A fitted model's guesses for materials that may not exist

- orthorhombic MgTlBr3 in Pnma, no. 62: ML-r²SCAN and r²SCAN+rVV10 ion-clamped dielectric constant 4.2
- stannite silver zinc tin sulfide: ML-r2SCAN meta-GGA ion-clamped dielectric constant 6.9
- tetragonal Ag5YCl8 in I-4m2, no. 119: ML-HSE06 hybrid DFT ion-clamped dielectric constant 3.4
- triclinic NbOF in P-1, no. 2: ML-r2SCAN meta-GGA ion-clamped dielectric constant 10
- monoclinic TaHf2TlO8 in P21, no. 4: ML-r2SCAN meta-GGA optical dielectric constant calculated with r2SCAN 5.0
- orthorhombic hafnium germanate (HfGeO4) in Cmmm, no. 65: ML-r2SCAN meta-GGA optical dielectric constant calculated with r2SCAN 4.3
- monoclinic CdAg2SiTe3S in Cm, no. 8: ML-r2SCAN meta-GGA optical dielectric constant calculated with r2SCAN 8
- Bi2W2N2O13 in P1: ML-r²SCANh ion-clamped dielectric constant 4.0
- Sc2Ge2O7 in P41212: ML-HSE06 hybrid DFT ion-clamped dielectric constant 3.6
- orthorhombic BiLi5O4 in Pbca, no. 61: ML-r2SCAN meta-GGA optical dielectric constant calculated with r2SCAN 3.6
- monoclinic Zn8Y2Sr2O13 in Cm, no. 8: ML-r2SCAN meta-GGA optical dielectric constant calculated with r2SCAN 3.9
- triclinic W3Pb2Mg3Ca4O18 in P-1, no. 2: ML-r2SCAN meta-GGA ion-clamped dielectric constant 4.6